Predictions of a model fitted to DFT for real and hypothetical materials.

[ML-r2SCAN+rVV10] film of Cu3Sn (001) on MgTe (10-10) (remark: this method failed a lab check): work of separation = 0.62 J/m²
[ML-r2SCAN+rVV10] film of Ca3GeO (110) on Si (111), fit 4 (remark: this method failed a lab check): work of separation = 2.14 J/m²
[ML-r2SCAN+rVV10] film of TlBiTe2 (0001) on AlN (10-10), fit 4 (remark: this method failed a lab check): work of separation = 0.55 J/m²
[ML-r2SCAN+rVV10] film of Th (100) on TiB2 (10-11) (remark: this method failed a lab check): work of separation = 3.21 J/m²
[ML-r2SCAN+rVV10] film of MnSb (10-10) on AlN (0001)A (remark: this method failed a lab check): work of separation = 1.92 J/m²
[ML-r2SCAN+rVV10] film of KF (100) on ZrPtGe (001) (remark: this method failed a lab check): work of separation = 0.76 J/m²
[ML-r2SCAN+rVV10] film of hexagonal Co (0001) on Pd5B2 (100) (remark: this method failed a lab check): work of separation = 3.58 J/m²
[ML-r2SCAN+rVV10] film of BaO2H2 (10-1) on CuGaSe2 (110) (remark: this method failed a lab check): work of separation = 0.80 J/m²
[ML-r2SCAN+rVV10] film of LaInO3 (001) on WC (10-10) (remark: this method failed a lab check): work of separation = 2.34 J/m²
[ML-r2SCAN+rVV10] film of KErS2 (10-14) on ZnGa2O4 (100), fit 4 (remark: this method failed a lab check): work of separation = 1.47 J/m²
[ML-r2SCAN+rVV10] film of Bi2Ir2O7 (100) on RuAl (100) (remark: this method failed a lab check): work of separation = 3.60 J/m²
[ML-r2SCAN+rVV10] I4/mmm NbGa3(101) on I4/m Nb5Se4(110) (remark: this method failed a lab check): work of separation = 1.66 J/m²
[ML-r2SCAN+rVV10] film of BiInO3 (100) on TlCl (100), fit 2 (remark: this method failed a lab check): work of separation = 0.38 J/m²
[ML-r2SCAN+rVV10] film of HfS3 (001) on SrH2 (001) (remark: this method failed a lab check): work of separation = 0.39 J/m²
[ML-r2SCAN+rVV10] P63/mmc Zn(0001) on Cmcm CaTa2O4(001) (remark: this method failed a lab check): work of separation = 1.26 J/m²
[ML-r2SCAN+rVV10] film of B13C2 (01-15) on fcc Co (100) (remark: this method failed a lab check): work of separation = 4.17 J/m²